Task: estimate the ML-DFT (r2SCAN) result for TiHfIr6 in P4/mmm.
Answer: plasma energy 5.73 eV

Task: estimate the ML-DFT (r2SCAN) result for TeHf$_{2}$Fe$_{9}$ in R$\bar{3}$m.
Answer: plasma energy 2.65 eV

Q: What does ML-DFT (r2SCAN) give for CaCuNiTe3 in Cmcm?
A: The plasma energy is 2.59 eV.

Q: What does ML-DFT (r2SCAN) give for Au$_{6}$MgCa$_{2}$ in P$\bar{3}$m1?
A: The plasma energy is 5.13 eV.